Estimates from a network trained on simulations for materials that may not exist (not first-principles results):

Formula; Space group; Theory; Remark; Predicted band gap volume deformation potential [eV]
orthorhombic C8I6N2O4; Cmce; ML-r²SCAN+rVV10; -; 1.69
orthorhombic Ag2MnGeSe4; Pmn2_1; ML-r²SCAN+rVV10; -; -1.88
IrBr5; C2/c; ML-r²SCAN+rVV10; -; 0.96
HoScSe3; Pnma; ML-r²SCAN; 4f levels left out; 1.96